Estimated by a model fitted to DFT

Ru(0001) on TaSi2(10−11) (C40 structure) by ML-estimated r2SCAN+rVV10 (remark: this method has passed no lab check, and failed one on pairs that react) -> ideal work of separation (W_sep) 4.55 J/m²